Estimates, from a fitted model

material=CaFeSn, property=ML-estimated formation enthalpy, value=-0.35 eV atom⁻¹
material=YbO2 (Fm-3m, cubic), property=ML-estimated formation enthalpy, value=-3.0 eV atom⁻¹
material=Rb14TlPb3Br23, property=ML-estimated formation enthalpy, value=-1.7 eV atom⁻¹
material=CaPt3(P2S7)2, property=ML-estimated formation enthalpy, value=-0.54 eV atom⁻¹
material=RbAgTe, property=ML-estimated formation enthalpy, value=-0.9 eV atom⁻¹
material=Nb7.1Pd5.9, property=ML-estimated formation enthalpy, value=-0.49 eV atom⁻¹
material=ZnH2, property=ML-estimated formation enthalpy, value=-0.13 eV atom⁻¹
material=SmCo0.98Fe0.02O2.982 (Pnma, orthorhombic), property=ML-estimated formation enthalpy, value=-2.5 eV atom⁻¹
material=DySeF, property=ML-estimated formation enthalpy, value=-3.2 eV atom⁻¹
material=MnYb2O4, property=ML-estimated formation enthalpy, value=-3.2 eV atom⁻¹
material=Cs2Rb3LaWCl12, property=ML-estimated formation enthalpy, value=-2.1 eV atom⁻¹
material=LaO, property=ML-estimated formation enthalpy, value=-3.1 eV atom⁻¹
material=Yb2SeS4, property=ML-estimated formation enthalpy, value=-1.6 eV atom⁻¹
material=CdGa2Ag, property=ML-estimated formation enthalpy, value=-0.02 eV atom⁻¹